# Learned estimates of DFT results for real and hypothetical materials (not calculations)

According to ML-r2SCAN, MgCa4S5 [#139] has an ε_∞ (r2SCAN) of 4.7.
According to ML-r2SCAN+rVV10 with HSE06 band edges, hexagonal ZnO(10-10) covered by cubic NaCl(100) has a ΔE_v (NaCl relative to ZnO) of -1.5 eV.
According to ML-r2SCAN+rVV10, orthorhombic Pd2B(101) on an orthorhombic K2PtS2(011) substrate (remark: this method failed a lab check) has a work of separation W_sep of 0.9 J/m2.
At the ML-r2SCAN level, Al2Mg13(010) [#12] shows a work function of 3.7 eV.
At the ML model of a learned potential level, S43As31Ge16Se10 glass shows a dens. of 3.3 g/cm3.
At the ML-r2SCAN+rVV10 level, La3CsTeS3 [#8] (remark: without LO-TO splitting) shows a highest phonon wavenumber at q = 0 (without LO–TO splitting) of 245 cm-1.
According to ML-HSE06, Bi2ReTl2Cl5F8 [#107] has an estimated energy gap of 2.3 eV.
At the ML-r2SCAN level, WTi2Mg2N5 [#194] shows a heat of formation of -1.4 eV/atom.
According to ML-r2SCAN, SiO2/HfO2 (amorphous, dipole layer: Be oxide) (remark: a learned potential made the glass; this method failed a lab check; the HfO2 is largely crystalline) has a ΔVt of 0.05 V.
According to ML-r2SCAN, Ta15C13(010) [#71] has a surface formation energy of 1.7 J/m2.
At the ML-r2SCAN level, Mn3Ni2Al [Cmmm] shows an estimated energy gap of 0.0 eV.
According to ML-r2SCAN+rVV10, C16H12N4P2 [#2] has an estimated energy gap of 2.9 eV.